Calculated results with some random noise added

approximate HSE predicts that Ag on Zn's site next to Sn on Zn's site in wurtzite ZnO (space group P63mc) has an ε(2+/+) − Ev of 0.53 eV.
approximate HSE gives a H–vacancy defect pair (Hᵢ–V_{S}) in zinc-blende ZnS (space group F-43m, No. 216) an ε(+/−) − Ev of 2.16 eV.
approximate HSE gives a Sc–La defect pair (ScHf–LaZr) in monoclinic ordered Hf₀.₅Zr₀.₅O₂ (space group Pc, No. 7) (atomically ordered alloy) (remark: the host may rearrange around La_Zr–Sc_Hf(+1)) an ε(+/0) − Ev of 0.6 eV.
approximate HSE predicts that an O–O defect pair (ON–ON) in β-silicon nitride (remark: the host may rearrange around O_N–O_N(-2); some electrons of O_N–O_N(-3) may be the host's own) has an ε(2−/3−) − Ev of 5.34 eV.
approximate HSE gives a vacancy–Ti defect pair (VMg–TiMg) in cubic magnesium oxide (space group Fm-3m, No. 225) an ε(+/0) − Ev of 0.15 eV.
approximate HSE gives a Ta–Si defect pair (TaHf–SiHf) in orthorhombic hafnium oxide (space group Pca2₁, No. 29) (remark: some electrons of Si_Hf–Ta_Hf(-6) may be the host's own; Si_Hf–Ta_Hf(-6) may not be converged; some electrons of Si_Hf–Ta_Hf(-7) may be the host's own; Si_Hf–Ta_Hf(-7) may not be converged; the host may rearrange around Si_Hf–Ta_Hf(-6)) an ε(6−/7−) − Ev of 5.39 eV.
approximate HSE predicts that interstitial C next to interstitial O in 4H-SiC (space group P63mc) has an ε(0/−) − Ev of 3.26 eV.
approximate HSE predicts that Au on Si's site next to Bi on Si's site in diamond cubic Si (space group Fd-3m) (remark: at or just beyond a band edge in HSE06) has an ε(2+/+) − Ev of 0.01 eV.
approximate HSE predicts that Hf on Al's site next to a vacancy of O in θ-Al2O3 (space group C2/m) (remark: Hf_Al–v_O(+3) has rearranged away from the named sites) has an ε(3+/+) − Ev of 2.87 eV.
approximate HSE predicts that a Mg–As defect pair (MgGa–AsGa) in zinc-blende gallium arsenide (space group F-43m, No. 216) has an ε(+/0) − Ev of 0.79 eV.
approximate HSE gives a tungsten–sulfur divacancy (VW–VS) in tungstenite (tungsten disulfide) (space group P6₃/mmc, No. 194) (remark: a lower state of v_S–v_W(-1) may be missing) an ε(0/−) − Ev of 0.12 eV.
approximate HSE predicts that Ga on Zr's site next to Si on Zr's site in monoclinic ZrO2 (space group P21/c) (remark: the host may rearrange around Ga_Zr–Si_Zr(+1); the host may rearrange around Ga_Zr–Si_Zr(+2)) has an ε(2+/+) − Ev of 0.3 eV.
approximate HSE predicts that F on O's site next to Zr on La's site in hexagonal La2O3 (space group P-3m1) has an ε(+/0) − Ev of 4.66 eV.
approximate HSE predicts that an O–O defect pair (Oᵢ–Oᵢ) in monoclinic IGZO (space group P2/m, No. 10) (atomically ordered alloy) (remark: O_i–O_i(-4) may not be converged; at or just beyond a band edge in HSE06) has an ε(2−/4−) − Ev of 2.58 eV.
approximate HSE predicts that a H–Sn defect pair (Hᵢ–Sn_{Si}) in alpha-quartz silica (space group P3₂21, No. 154) has an ε(+/0) − Ev of 4.45 eV.
approximate HSE gives a Zr–Li defect pair (ZrGa–LiGa) in monoclinic gallium oxide an ε(2+/+) − Ev of 0.57 eV.